Output of a DFT surrogate for known or invented materials (not first-principles results):

[ML-r²SCAN] Rh2AgZn3 (Cmmm, orthorhombic): lowest plasmon = 13.8 eV
[ML-r²SCAN] Ti11Mn6Ge3N9 (Fdd2): lowest plasmon = 15.7 eV
[ML-r²SCAN] Hf4TiAg (P4/mmm, tetragonal): lowest plasmon = 15.3 eV
[ML-r²SCAN] Zn2Ga3Al (P21/m): lowest plasmon = 13.8 eV
[ML-r²SCAN] Fe4GaTe (P-62m, hexagonal): lowest plasmon = 17.1 eV
[ML-r²SCAN] Ca4ZnSiAg3 (P6_222, hexagonal): lowest plasmon = 10.4 eV
[ML-r²SCAN] SrY4Zn (P4/mmm, tetragonal): lowest plasmon = 11.2 eV
[ML-r²SCAN+U] Sr3Mn2RhO9 (P-3m1, trigonal): lowest plasmon = 3.6 eV
[ML-r²SCAN] Ho3Cu2Ge4 (C2/m, monoclinic): lowest plasmon = 15.7 eV
[ML-r²SCAN] Sc2RuAl (P4/mmm): lowest plasmon = 14.0 eV
[ML-r²SCAN] SrAu4Si2 (Cmmm): lowest plasmon = 12.3 eV
[ML-r²SCAN] NbNi4Zn (F-43m, cubic): lowest plasmon = 13.6 eV